Properties predicted by machine learning for materials that may not exist (not first-principles results):

crystal; symmetry; method; formation energy [eV per atom]
HgSbNCl6F3; No. 19; ML-DFT (r2SCAN); -1.10
LaNi4ZnGa2; No. 166; ML-DFT (r2SCAN); -0.39